At the ML-DFT-r2SCAN level, the calcium orthostannate(100) surface [Pnma] (from the bulk band edges) shows a VBM depth below vacuum of 4.89 eV.
At the ML-DFT-PBEsol level, CaCo<sub>2</sub>O<sub>4</sub> [Fd-3m] shows a predicted energy gap of 0.96 eV.
At the ML-r²SCAN on a learned potential's paths level, V<sub>C</sub> migration in Al<sub>3</sub>C<sub>2</sub>N [P-6m2] (ion charge: 3, path: the easiest) shows an E<sub>mig</sub> of 2.21 eV.
According to ML-DFT-r2SCAN, In<sub>2</sub>AsP(110) contacted by La<sub>5</sub>Si<sub>3</sub> has a specific interfacial energy of -1.52 J/m2.
At the ML-r²SCAN on a learned potential's paths level, V<sub>Ca</sub> migration in Ca<sub>2</sub>Ni<sub>7</sub>GaP<sub>3</sub> [I-4m2] (path: the easiest) shows an E<sub>mig</sub> of 0.95 eV.
At the ML-r²SCAN+rVV10 level, TiSi-terminated Ti<sub>5</sub>Si<sub>3</sub>(0001) with a Bi(0001) overlayer (remark: this method failed a lab check) shows a work of separation of 1.28 J/m2.
At the ML-DFT-r2SCAN level, a dilute Zr solute in iridium [Fm-3m] shows a solution energy E<sub>sol</sub> (elemental solute reference) of -2.32 eV.
At the ML-DFT-r2SCAN level, FrRe<sub>3</sub>O<sub>6</sub>F<sub>10</sub> [P-1] shows a shear modulus G of 7.0 GPa.